Surrogate-model predictions

| formula | symmetry | case | theory | result |
|---|---|---|---|---|
| aluminium nitride | - | complex of a N interstitial and interstitial Cr | surrogate DFT-HSE06 | binding energy of the complex (positive if bound) for E_F = E_v + E_g/2 2.02 eV |
| 4H-SiC | P63mc | Zn on C's site next to interstitial Fe | ML-predicted DFT-HSE06 | binding energy of the complex (positive if bound) for Zn_C[-] + Fe_i[+] ⇌ (Zn_C-Fe_i)[0] 1.9 eV |
| cubic indium sesquioxide | - | complex of Si on the In site and Li on the In site | estimated DFT-HSE06 | binding energy of the complex (positive if bound) for Li_In[-] + Si_In[+] ⇌ (Li_In-Si_In)[0] 1.05 eV |
| elemental silicon | - | complex of interstitial Mn and Pd on a lattice site | ML-DFT-HSE06 | binding energy of the complex (positive if bound) for Pd_Si[-] + Mn_i[+] ⇌ (Pd_Si-Mn_i)[0] 1.46 eV |
| diamond-cubic Ge | Fd-3m | interstitial H next to interstitial Na | ML-DFT-HSE06 | binding energy of the complex (positive if bound) for H_i[-] + Na_i[+] ⇌ (H_i-Na_i)[0] 0.84 eV |
| gallium(III) nitride | - | complex of Sc on the Ga site and P on the Ga site | surrogate DFT-HSE06 | binding energy of the complex (positive if bound) for neutral defects 0.42 eV |
| hafnium zirconate | Pc, monoclinic | complex of Sr on the Hf site and Na on the Hf site, an ordered alloy | ML-DFT-HSE06 | binding energy of the complex (positive if bound) for Na_Hf[+] + Sr_Hf[0] ⇌ (Na_Hf-Sr_Hf)[+] 1.11 eV |
| α-Al2O3 | R-3c | Be on Al's site next to Ta on Al's site | estimated DFT-HSE06 | binding energy of the complex (positive if bound) for Be_Al[-] + Ta_Al[-] ⇌ (Be_Al-Ta_Al)[2-] -0.03 eV |